tetragonal Y10MgSc5Ir5 (I4/mmm), (001) surface plane
functional: ML-DFT-r2SCAN
surface energy: 0.85 J/m2

Pt (P63/mmc), (10-10) surface
functional: ML-DFT-r2SCAN
surface energy: 1.69 J/m2